Machine-learning estimates, not calculations

Q: What does estimated r2SCAN+rVV10 give for cubic Co2MnSi(111) grown on tetragonal Zr2Ni(110)?
A: The W_sep is 4.55 J/m2.

Task: estimate the estimated r2SCAN+rVV10 result for the Pb(001)–tetragonal zirconia-type ZrO2(101) interface (remark: this method failed a lab check: a work of adhesion's change between two substrates).
Answer: W_sep 0.41 J/m2

Task: estimate the estimated r2SCAN+rVV10 result for I-42d ZnCN2(100) on Pnnm RuAs2(010).
Answer: W_sep 0.67 J/m2

Task: estimate the estimated r2SCAN+rVV10 result for Fm-3m Rb2S(111) on Fm-3m PbF2(111).
Answer: W_sep 0.32 J/m2

Q: What does estimated r2SCAN+rVV10 give for hexagonal TaSi2(10-10) grown on D022 NbGa3(101)?
A: The W_sep is 3.19 J/m2.

Task: estimate the estimated r2SCAN+rVV10 result for rhombohedral AgScO2(0001) grown on α-B6O(01-12).
Answer: W_sep 1.72 J/m2

Q: What does estimated r2SCAN+rVV10 give for Fm-3m VN(100) on P4/nmm HfSiS(001)?
A: The W_sep is 0.61 J/m2.

Task: estimate the estimated r2SCAN+rVV10 result for Pm-3m ScPt3(100) on Fm-3m Co(111).
Answer: W_sep 3.85 J/m2